Surrogate-model predictions

The P-Co pair (P_In–Co_i) in cubic InP (F-43m) was studied in ML-predicted HSE06, where its binding energy (positive if they attract) (Fermi level at mid-gap) equals 0.08 eV.